These calculated values have been blurred a little, so none is exact

Within approximate HSE06 hybrid DFT, O vacancy in HfZrO4 [Pc] (an ordered alloy) is found to have an E(+1/0) - E_VBM of 4.08 eV.
Si on Y's site next to a vacancy of O in cubic Y2O3 [Ia-3] was studied in approximate HSE06 hybrid DFT, where its E(+2/+1) - E_VBM equals 3.46 eV.
Substitutional zinc adjacent to substitutional zinc in diamond cubic elemental silicon was studied in approximate HSE06 hybrid DFT, where its E(+1/0) - E_VBM equals -0.05 eV.
Phosphorus on the silicon site adjacent to titanium on the silicon site in β-trisilicon tetranitride [P63/m] was studied in approximate HSE06 hybrid DFT, where its E(+1/0) - E_VBM equals 2.78 eV.
Zinc on the aluminum site adjacent to a vacancy on the aluminum sublattice in sapphire (aluminum(III) oxide) was studied in approximate HSE06 hybrid DFT (remark: Zn_Al–v_Al can rearrange into a lower defect), where its E(-1/-2) - E_VBM equals 1.59 eV.
Within approximate HSE06 hybrid DFT, beryllium on the gallium site adjacent to a vacancy on the gallium sublattice in β-gallium sesquioxide (remark: Be_Ga–v_Ga(0) can rearrange into a lower defect; Be_Ga–v_Ga can rearrange into a lower defect) is found to have an E(0/-2) - E_VBM of 1.44 eV.
C on O's site next to interstitial Na in alpha-quartz SiO2 [P3221] was studied in approximate HSE06 hybrid DFT, where its E(0/-1) - E_VBM equals 3.94 eV.
Titanium on the aluminum site adjacent to zirconium on the aluminum site in wurtzite aluminium nitride [P63mc] was studied in approximate HSE06 hybrid DFT, where its E(+1/0) - E_VBM equals 3.87 eV.
A hydrogen interstitial defect adjacent to a nitrogen interstitial defect in monoclinic hafnium(IV) oxide [P21/c] was studied in approximate HSE06 hybrid DFT (remark: H_i–N_i can rearrange into a lower defect), where its E(+4/+3) - E_VBM equals 0.72 eV.
Within approximate HSE06 hybrid DFT, magnesium on the scandium site adjacent to a hydrogen interstitial defect in C-type scandium sesquioxide is found to have an E(+1/0) - E_VBM of 0.06 eV.
Yttrium on the calcium site adjacent to a hydrogen interstitial defect in calcium difluoride (CaF2) [Fm-3m] was studied in approximate HSE06 hybrid DFT (remark: the host may rearrange around Y_Ca–H_i(-1)), where its E(0/-1) - E_VBM equals 9.18 eV.
Within approximate HSE06 hybrid DFT, interstitial O next to interstitial O in bixbyite In2O3 [Ia-3] is found to have an E(+2/+1) - E_VBM of 0.78 eV.
Within approximate HSE06 hybrid DFT, silicon on the gallium site adjacent to a vacancy on the nitrogen sublattice in wurtzite gallium mononitride is found to have an E(+1/0) - E_VBM of 2.42 eV.
Within approximate HSE06 hybrid DFT, Sc on Zr's site next to a vacancy of O in monoclinic ZrO2 [P21/c] is found to have an E(0/-1) - E_VBM of 4.7 eV.
Within approximate HSE06 hybrid DFT, substitutional beryllium adjacent to substitutional magnesium in carbon (C) [Fd-3m] is found to have an E(-1/-2) - E_VBM of 3 eV.
Boron on the beryllium site in wurtzite beryllium monoxide [P63mc] was studied in approximate HSE06 hybrid DFT (remark: B_Be(-4) can rearrange into a lower defect; B_Be(-4) may not be converged), where its E(-3/-4) - E_VBM equals 9.12 eV.
Sulfur on the arsenic site adjacent to a vacancy on the gallium sublattice in CuAu-I ordered In0.5Ga0.5As (ordered alloy) was studied in approximate HSE06 hybrid DFT, where its E(-1/-2) - E_VBM equals 0.8 eV.
Within approximate HSE06 hybrid DFT, aluminum on the tin site adjacent to tantalum on the tin site in rutile tin(IV) oxide is found to have an E(+1/0) - E_VBM of 0.8 eV.
Arsenic on the silicon site adjacent to chlorine on the carbon site in 4H-carborundum was studied in approximate HSE06 hybrid DFT, where its E(+3/+2) - E_VBM equals 1.24 eV.
Substitutional sulfur in diamond-cubic germanium was studied in approximate HSE06 hybrid DFT, where its E(+2/+1) - E_VBM equals 0.44 eV.
Silicon on the lanthanum site adjacent to silicon on the lanthanum site in hexagonal lanthanum sesquioxide was studied in approximate HSE06 hybrid DFT (remark: the host may rearrange around Si_La–Si_La(-2)), where its E(0/-2) - E_VBM equals 4.37 eV.
Within approximate HSE06 hybrid DFT, a vacancy on the zirconium sublattice adjacent to a hydrogen interstitial defect in zirconium(IV) silicate (ZrSiO4) [I41/amd] is found to have an E(-1/-3) - E_VBM of 1.36 eV.
Gallium on the magnesium site adjacent to scandium on the magnesium site in rocksalt magnesium monoxide was studied in approximate HSE06 hybrid DFT, where its E(0/-1) - E_VBM equals 6.37 eV.
Silicon on the boron site adjacent to a vacancy on the nitrogen sublattice in zincblende boron nitride was studied in approximate HSE06 hybrid DFT, where its E(+2/+1) - E_VBM equals 3.13 eV.
Within approximate HSE06 hybrid DFT, carbon on the sulfur site adjacent to titanium on the molybdenum site in 2H-moly disulfide is found to have an E(-1/-2) - E_VBM of 0.35 eV.
Within approximate HSE06 hybrid DFT, fluorine on the oxygen site adjacent to nitrogen on the oxygen site in wurtzite zinc monoxide (remark: F_O–N_O(+5) has rearranged away from the named sites; F_O–N_O(+5) may not be converged) is found to have an E(+5/+1) - E_VBM of 0.12 eV.
Within approximate HSE06 hybrid DFT, P on Ge's site next to a vacancy of O in α-quartz GeO2 [P3121] (remark: P_Ge–v_O(0) is lower with its parts further apart) is found to have an E(0/-1) - E_VBM of 5.34 eV.